Machine-learning estimates, not calculations

Task: estimate the ML-predicted r2SCAN+rVV10 result for the tetragonal TaMoN(001)/tetragonal calcium peroxide (001) interface (remark: this method failed a lab check: work of separation).
Answer: work of separation 0.96 J m-2